compound, space group, method, result
YTe, Fm-3m, ML-r²SCAN, interband ε2 (1.25 eV) 2.24
TlIn₅Se₈, P4̄2m, ML-r2SCAN+rVV10, hydrostatic bulk modulus 28 GPa
V₅Si₃B, P6₃/mcm, ML-r²SCAN, interband ε2 (1.25 eV) 32.3
InAu₆Zn, C2/m, ML-r²SCAN, interband ε2 (5 eV) 4.54